Estimates, from a fitted model

For each compound: ML-estimated enthalpy of formation from the elements [eV/atom]; ML-estimated melting temperature [kelvins]; ML-estimated bulk modulus [GPa]; ML-estimated average atomic volume [Å^3]
Ba3O | -1.36, 1004, 9.8, 52.6
Ni$_2$O$_4$Ti | -2.13, 2041, 184, 10.27
LiAu | -0.48, 1096, 65, 15.13
ZrSnAu$_{0.3}$Pd$_{0.7}$ | -0.81, 1686, 118, 21.1
K$_5$N$_3$O$_8$ | -1.16, 644, 19.8, 17.74
Rb$_3$Au$_2$F$_9$ | -2.01, 712, 20.4, 18.42
AlF$_2$ | -3.18, 688, 33.3, 13.49
Ca$_2$CuN$_2$ | -0.72, 1444, 80, 16.08
Nb3GeSb6 | -0.33, 1409, 107, 22.3
Ti0.25Nb0.75H1.5 | -0.34, 1370, 155, 8.77
TeIr$_2$As$_2$ | -0.45, 1587, 166, 18.39
Si3Pb | 0.16, 959, 73, 23.7
Cl$_{1.5}$F$_{1.5}$I | -0.80, 315, 10.9, 24.2
CoCl$_3$ | -0.87, 515, 23.1, 21.5
Zr$_{2.86}$N$_3$O | -2.27, 2602, 214, 11.71
EuFO | -3.81, 2060, 132, 13.79